1. monoclinic Hf4N3 (space group C2/c), (010)-oriented surface: ML-RPBE RPBE adsorption energy of C -0.22 eV
2. monoclinic SrBi2O4 (space group C2/c), Vac(Bi): ML-r2SCAN with HSE06 band edges (remark: further charges may be stable) acceptor level (0/1-) above E_v 1.62 eV